LaAl0.5In0.5O3/La0.5Bi0.5Sc0.5In0.5O3 on Ba0.5Pb0.5Zr0.5Ge0.5O3(001) / an ML model of a dielectric-dependent hybrid + SOC (remark: this method failed a lab check) / valence-band offset (LaAl0.5In0.5O3 minus La0.5Bi0.5Sc0.5In0.5O3): -0.78 eV
La0.5Bi0.5Al0.75Sc0.25O3/Ba0.5Ca0.5Sn0.75Ge0.25O3 heterostructure, coherently strained to (001)-oriented NaTa0.75Nb0.25O3 / an ML model of a dielectric-dependent hybrid + SOC (remark: this method failed a lab check) / valence-band offset (La0.5Bi0.5Al0.75Sc0.25O3 minus Ba0.5Ca0.5Sn0.75Ge0.25O3): 1.11 eV
LaSc0.5In0.5O3/Sr0.5Pb0.5HfO3 heterostructure, coherently strained to (001)-oriented LaYO3 / an ML model of a dielectric-dependent hybrid + SOC (remark: this method failed a lab check) / valence-band offset (LaSc0.5In0.5O3 minus Sr0.5Pb0.5HfO3): -0.57 eV
BiGaO3/BaZrO3 heterostructure, coherently strained to (001)-oriented Ca0.5Pb0.5Zr0.5Ge0.5O3 / an ML model of a dielectric-dependent hybrid + SOC (remark: this method failed a lab check) / valence-band offset (BiGaO3 minus BaZrO3): 1.21 eV
β-Al1.25In0.5Ga0.25O3/β-(Al0.625Ga0.375)2O3 heterostructure, coherently strained to (−201)-oriented β-Ga2O3 / an ML model of a dielectric-dependent hybrid + SOC (remark: this method failed a lab check) / valence-band offset (β-Al1.25In0.5Ga0.25O3 minus β-Al1.25Ga0.75O3): 0.39 eV
LaAl0.5Sc0.5O3/PbTiO3 on PrScO3(001) / an ML model of a dielectric-dependent hybrid + SOC (remark: this method failed a lab check) / valence-band offset (LaAl0.5Sc0.5O3 minus PbTiO3): -1.17 eV
LaAl0.25Lu0.75O3/K0.5Ag0.5NbO3 heterostructure, coherently strained to (001)-oriented SrTiO3 / an ML model of a dielectric-dependent hybrid + SOC (remark: this method failed a lab check) / valence-band offset (LaAl0.25Lu0.75O3 minus K0.5Ag0.5NbO3): 0.06 eV
Ca0.5Pb0.5Zr0.75Hf0.25O3/PbTiO3 heterostructure, coherently strained to (001)-oriented LaInO3 / an ML model of a dielectric-dependent hybrid + SOC (remark: this method failed a lab check) / valence-band offset (Ca0.5Pb0.5Zr0.75Hf0.25O3 minus PbTiO3): -0.12 eV
SrSnO3/AgTaO3 on La0.5Y0.5Ga0.75In0.25O3(001) / an ML model of a dielectric-dependent hybrid + SOC (remark: this method failed a lab check) / valence-band offset (SrSnO3 minus AgTaO3): -1.30 eV
Sr0.5Pb0.5Zr0.75Hf0.25O3/KNbO3 heterostructure, coherently strained to (001)-oriented AgNbO3 / an ML model of a dielectric-dependent hybrid + SOC (remark: this method failed a lab check) / valence-band offset (Sr0.5Pb0.5Zr0.75Hf0.25O3 minus KNbO3): 1.02 eV
La0.5Bi0.5Sc0.25Lu0.75O3/PbSnO3 heterostructure, coherently strained to (001)-oriented SrZr0.75Sn0.25O3 / an ML model of a dielectric-dependent hybrid + SOC (remark: this method failed a lab check) / valence-band offset (La0.5Bi0.5Sc0.25Lu0.75O3 minus PbSnO3): 0.23 eV
KNbO3/Ba0.5Sr0.5TiO3 heterostructure, coherently strained to (001)-oriented KNbO3 / an ML model of a dielectric-dependent hybrid + SOC (remark: this method failed a lab check) / valence-band offset (KNbO3 minus Ba0.5Sr0.5TiO3): -0.18 eV